| compound | symmetry | case | theory | E_f [eV] |
|---|---|---|---|---|
| As4Ba3Cu2Sn2 | C2/m | V_Ba^0 center, Ba-rich limit | ML-DFT-r2SCAN | 3.63 |
| low-temperature argyrodite Ag8Se6Sn | - | V_Se^0 center, Se-rich limit | ML-DFT-HSE06 | 1.23 |
| CInPbZr2 | P-3m1 | V_Zr^0 center, Zr-rich limit | ML-DFT-r2SCAN | 3.55 |
| MgV2O6 (magnesium metavanadate) | P-1 | Vac_Mg^0 center, Mg-rich limit | ML-r²SCAN+U | 9.70 |
| C14H20O6 | P-1 | neutral O vacancy, O-rich | ML-r²SCAN+rVV10 | 2.56 |
| B2Be2O5 | Ima2 | V_Be^0 center, Be-rich limit | ML-DFT-r2SCAN | 8.59 |
| Rh3Ti | Pm-3m | V_Rh^0 center, Rh-rich limit | ML-DFT-r2SCAN | 2.59 |
| CSbZr6 | P-31c | V_Sb^0 center, Sb-rich limit | ML-DFT-r2SCAN | 4.09 |